These notes report only estimates from a machine-learned model of what the named methods would give, not calculations or measurements. Some random noise has been added.

[ML-estimated HSE06] The neutral complex binding energy for a defect pair in SiGe, ordered as zinc blende (the real alloy is random) with a single W atom replacing Si next to an extra F atom between lattice sites is about 1.5 eV.
For an extra Sc atom between lattice sites in the interfacial region of MoNi4/Si(111) (remark: an idealized interface), the segregation energy per atom (most stable interface position minus a position inside the semiconductor) at the ML-estimated r2SCAN level of theory is -3.9 eV.
The binding energy (separated minus paired, all defects neutral) that ML-estimated HSE06 assigns to the La_Ga substitutional defect and Si occupying one O site on neighbouring sites in InGaZnO4 is 0.5 eV.
The ML-estimated r2SCAN functional places the interfacial dopant segregation energy for an extra Ru atom between lattice sites located at the SiGe(110)/Ni boundary (remark: an idealized interface) at -2.49 eV.
The predicted film-substrate work of separation (including relaxation, with the impurity remaining on the surface where it is more stable) for Rh(111) on LiTaO3(10-10) (lithium niobate structure) with 4.3 atoms of Mg per square nanometre trapped beneath the film (remark: this method failed a lab check: a work of adhesion's change between two substrates), using ML-estimated r2SCAN+rVV10, is 2.1 J/m².
With exchange and correlation described by ML-estimated HSE06, the pairing energy (isolated neutral defects minus neutral pair, positive if bound) for a complex of substitutional Y and substitutional vanadium on the Ge site at nearest-neighbour separation in Ge (Fd-3m) is about 2.5 eV.
